We used a machine-learned model to estimate what the named method would give for every value below; these are not calculations or measurements. Some random noise has been added.

Modelling the (Pt_i + Ta_Ce) complex in ceria (CeO2) (Fm-3m, No. 225) with ML-predicted HSE06 hybrid DFT, one finds that the pair binding energy (isolated defects minus complex) for neutral defects is 1.99 eV.
Entry for the chromium(110)/tungsten monoboride (112) boundary decorated with a sheet density of 6.5e14 Cr atoms per cm² (remark: not checked against measurements): ML-predicted r2SCAN meta-GGA work of separation after relaxation = 4.1 J m-2.
The predicted solute segregation energy (energy with the dopant at its preferred interface site less that with it in the semiconductor) for one Mo atom in an interstitial position at the interface that SiGe(001) forms with amorphous Al0.9Mg0.1O1.45 (remark: an idealized interface; a learned potential made the glass), using ML-predicted r2SCAN meta-GGA, is about -0.3 eV.
The ML-predicted HSE06 hybrid DFT functional places the complex binding energy for neutral pair from neutral constituents (isolated defects minus complex) for a vacancy of Cd next to Y on Cd's site in zinc-blende CdTe (F-43m) at 1.8 eV.
